ML-r2SCAN predicts that the (112) surface of YbTaO4 (space group I41/a) (from the bulk band edges) has an ionization energy of 7.33 eV.
ML-HSE06 predicts that Ga3InS6 (space group C2/c) has a formation energy per atom of -0.75 eV/atom.